Machine-learning estimates, not calculations

formula	system	method	result
4H-silicon carbide	pair made of a substitutional scandium impurity at the silicon site and a substitutional lutetium impurity at the carbon site	surrogate DFT-HSE06	pair binding energy (positive means attraction) for (Lu(C)–Sc(Si))⁺¹ from Lu(C)⁺² + Sc(Si)⁻¹ 1.81 eV
baddeleyite-type hafnium oxide	pair made of a cobalt interstitial defect and a substitutional niobium impurity at the hafnium site	surrogate DFT-HSE06	pair binding energy (positive means attraction) for (Nb(Hf)–Coᵢ)⁺¹ from Nb(Hf)⁰ + Coᵢ⁺¹ 0.27 eV
alpha-gallium nitride	pair made of a sodium interstitial defect and a substitutional oxygen impurity at the nitrogen site	ML-estimated DFT-HSE06	pair binding energy (positive means attraction) for (O(N)–Naᵢ)⁺² from O(N)⁺¹ + Naᵢ⁺¹ -0.53 eV